Approximate values: calculated results with some random noise added.

Using approximate r2SCAN, we find that the lowest energy found relative to the nearest pair (charge +2, 3.22 Å apart) for a F–Zr defect pair (F_O–Zr_Al) in corundum (aluminium oxide) is -0.3 eV.
With approximate r2SCAN, the lowest energy found relative to the nearest pair (charge 0, 4.53 Å apart) for a F–N defect pair (F_O–N_O) in zircon-type hafnium orthosilicate is about 0.42 eV.
As for an Al–Mg defect pair (Al_Zr–Mg_Zr) in monoclinic zirconium oxide (No. 14), the lowest energy found relative to the nearest pair (charge -3, 4.56 Å apart) with approximate r2SCAN comes out at 0.11 eV.
Note that the approximate r2SCAN lowest energy found relative to the nearest pair (charge -2, 4.14 Å apart) for a F–vacancy defect pair (F_O–V_Al) in rhombohedral lanthanum aluminum oxide (No. 167) is 0.78 eV.
Using approximate r2SCAN, we find that the lowest energy found relative to the nearest pair (charge -1, 3.53 Å apart) for a Mg–S defect pair (Mg_Ga–S_O) in β-gallia (No. 12) is about 0.0 eV.
What does approximate r2SCAN give for the lowest energy found relative to the nearest pair (charge -4, 4.2 Å apart) of a C–Mg defect pair (C_O–Mg_Hf) in HfZrO4 (HZO) (No. 7, alloy with ordered site occupancy)? about -0.5 eV.
With exchange and correlation described by approximate r2SCAN, the lowest energy found relative to the nearest pair (charge +1, 3.65 Å apart) for an Al–F defect pair (Al_Ga–F_O) in monoclinic gallia is about 0.2 eV.
Turning to a C–Cl defect pair (C_O–Cl_O) in monoclinic gallia, the approximate r2SCAN lowest energy found relative to the nearest pair (charge -1, 4.41 Å apart) amounts to 0.73 eV.
